Within ML-r2SCAN+rVV10, glassy Nb-La-Ta-O (cation ratio Nb:La:Ta = 50:39:11) (remark: a learned potential made the glass) is found to have a density of 5.68 g/cm³.
Within ML-RPBE, the (001) facet of Y-Pd-In compound YPd2In (space group I4/mmm) is found to have an adsorption energy of C by RPBE of 2.91 eV.